Machine-learning estimates, not calculations

* Sr(111) on CoSi(001) (FeSi structure): ML-predicted r2SCAN+rVV10 (remark: this method has passed no lab check, and failed one on pairs that react) interfacial cleavage energy 2.07 J/m²
* ThO2(111) covered by Cu(111): ML-predicted r2SCAN+rVV10 (remark: this method failed a lab check: a work of adhesion's change between two substrates) interfacial cleavage energy 1.01 J/m²
* monoclinic Ni3Sn4(001) on a cubic V3Si(100) substrate: ML-predicted r2SCAN+rVV10 work of separation (WoS) 2.96 J/m²
* cubic LuRh2(100) on a cubic TiCoSb(100) substrate: ML-predicted r2SCAN+rVV10 (remark: this method failed a lab check: work of separation) work of separation (WoS) 3.15 J/m²